## Au5CdGa (P4/mmm)
ML-DFT (r2SCAN) results
electrical resistivity at 300 K: 9 uOhm cm

## Y2Pd2Ga3 (C2/m)
ML-DFT (r2SCAN) results
electrical resistivity at 300 K: 33 uOhm cm

## PdSb (P63/mmc)
ML-DFT (r2SCAN) results
electrical resistivity at 300 K: 15 uOhm cm

## ErHg2Sn (Fm-3m)
ML-DFT (r2SCAN) results
electrical resistivity at 300 K: 29 uOhm cm

## Pt$_{3}$Co$_{4}$ (Immm)
ML-DFT (PBEsol) results
electrical resistivity at 300 K: 5 uOhm cm

## Ta9MnP2Ru3 (Cm)
ML-DFT (r2SCAN) results
electrical resistivity at 300 K: 78 uOhm cm

## Ba$_{4}$In (R$\bar{3}$m)
ML-DFT (r2SCAN) results
electrical resistivity at 300 K: 87 uOhm cm

## Al$_{6}$Pt$_{5}$O$_{12}$ (P$\bar{6}$2m)
ML-DFT (r2SCAN) results
electrical resistivity at 300 K: 9 uOhm cm

## Ag$_{2}$YSi$_{2}$ (I4/mmm)
ML-DFT (r2SCAN) results
electrical resistivity at 300 K: 12 uOhm cm

## Mn2Cu7Mo (I-4)
ML-DFT (PBEsol) results
electrical resistivity at 300 K: 30 uOhm cm

## Ag$_{3}$PtPd$_{3}$ (R$\bar{3}$)
ML-PBEsol + SOC results
electrical resistivity at 300 K: 14 uOhm cm

## Be$_{7}$CuCr$_{4}$ (P$\bar{3}$m1)
ML-DFT (r2SCAN) results
electrical resistivity at 300 K: 33 uOhm cm